Rough figures, taken from calculations and perturbed at random.

For the magnesium-titanium pair (Mg_Zr–Ti_Zr) in monoclinic zirconium(IV) oxide, the relative energy of the most stable configuration found at 4.56 Å separation (q = -2, closest pair set to zero) at the approximate DFT (r2SCAN) level of theory is 0.04 eV.
For Mg substituting for Ge or Si at the Ge/Si(110) heterointerface (1.59 x 10^14 cm^-2), the relative energy E_rel on an interior Si lattice site (main interface site taken as zero) expected from approximate hybrid DFT (HSE06) is about 1.04 eV.
The approximate r2SCAN+rVV10 with HSE06 band edges functional places the band offset VBM(InAs) − VBM(As2Se3) for a F-43m InAs(110)/P21/c As2Se3(010) stack at about 1.4 eV.
Approximate hybrid DFT (HSE06) puts the association energy for neutral defects (positive = bound) for the silicon-fluorine pair (Si_Ge–F_i) in Ge (germanium) at about 0.29 eV.
The approximate DFT (r2SCAN) prediction for the (0/1+) charge transition level above the VBM of the oxygen-phosphorus pair (O_Se–P_Se) in 2H-tungsten(IV) selenide (P63/mmc) (remark: at or just beyond a band edge in HSE06) is about -0.1 eV.
If you need the association energy for neutral defects (positive = bound) for the boron-vacancy pair (B_Si–V_C) in 3C-carborundum, approximate hybrid DFT (HSE06) gives about 3.29 eV.
The approximate PBE0 value of the (1+/2+) charge transition level above the VBM for Si on Hf's site next to Ti on Hf's site in HfO2 (Pca21) (remark: the host may rearrange around Si_Hf–Ti_Hf(+2)) is 0.9 eV.
With approximate DFT (r2SCAN), the metastable (5+/6+) charge transition level above the VBM for C on O's site next to Ge on Zr's site in monoclinic ZrO2 (P21/c) (remark: the host may rearrange around C_O–Ge_Zr(+6); C_O–Ge_Zr(+6) may not be converged) is about 2.08 eV.
For In for Si in plane 1 (site 1, with 3 Ti and 3 Si as neighbours) at a contact of amorphous Ti0.50Si0.50 on Si, sample 11, approximate r2SCAN (VASP, relaxed) gives the change in electron Schottky barrier height as about 0.1 eV.
With exchange and correlation described by approximate hybrid DFT (HSE06), the association energy for neutral defects (positive = bound) for the tin-fluorine pair (Sn_Si–F_i) in Si (elemental silicon) is -0.25 eV.
For the ΔE for impurity transfer (bulk Si → bulk Si0.75Ge0.25) of the Si0.75Ge0.25/Si(110) heterostructure with an interfacial Ge or Si atom replaced by Ga (1.19 x 10^14 cm^-2) (remark: the alloy is an ordered stand-in), approximate DFT (r2SCAN) yields -0.21 eV.
The approximate r2SCAN with HSE06 band edges Schottky barrier to the valence band for YZn12/4H-SiC(0001) (remark: this method failed its lab check) is 2.00 eV.
The entry for NbZr on top of a-ZrO2 (remark: a learned potential made the glass) records the approximate DFT (r2SCAN) work of separation W_sep without relaxation as 4.64 J m⁻².
The value we adopt for the approximate hybrid DFT (HSE06) association energy for V_Ge⁰ + V_Si¹⁻ -> (V_Ge–V_Si)¹⁻ (positive = bound) of a germanium–silicon divacancy (V_Ge–V_Si) in zinc-blende Si0.5Ge0.5 (compositionally ordered alloy) (remark: v_Ge–v_Si can rearrange into a lower defect; v_Ge(0) can rearrange into a lower defect) is 2.10 eV.
